A fitted model's guesses for real and hypothetical materials.

With ML-r²SCAN+U, we obtain for a monoclinic V2CrLiO7(100) slab (C2) an ionization potential of 6.8 eV.